Estimates, from a fitted model

Columns: ML-estimated E_g [eV]; ML-estimated bulk modulus K [GPa]
Ga₁.₇₅Cu₀.₂₅Se₂.₈₅ = 1.85 46
CsBaAsSe₄ = 2.01 17
BaMn₂O₆Sc = 1.33 150
K₂Cd₃Se₄O₁₂ = 4.72 36
BaCr2Mo2O8 = 1.04 140
Cs₂SnI₄.₈₉Br₁.₁₁ = 1.41 10
Na₃WBrO₄ = 4.80 35
La₂ZnRuO₆ (No. 14) = 0.86 160
RbAg₅Te₃ = 0.61 35
O₀.₄Te₀.₆ = 1.57 32
Ba₃VPSe₄O₁₆ = 3.13 44
Cs₂MgGe₃S₀.₂Se₇.₈ (No. 19) = 2.14 17
La₂Ru₂S₇ (No. 227) = 0.54 90
BaAg₁.₉₈Cu₀.₀₂Se₂ = 1.59 46
KGe₂Sb₃ = 0.51 27
WSe₀.₀₆S₀.₉₄Cl₄ = 2.11 12
Sr₀.₃₇Ca₀.₆₃FeBiB₂O₇ = 2.27 120
ZnIn₄As₄S (No. 160) = 0.74 60
PrAl3Sn2O8 = 3.67 71
KSnGaS₄ = 2.81 20
EuSb₂Te₀.₇S₃.₃ = 1.05 35
BiOBr₀.₅₉I₀.₄₁ = 1.88 42
KEuTe₂ = 1.21 26
Rb₂KBiCl₆ = 3.28 16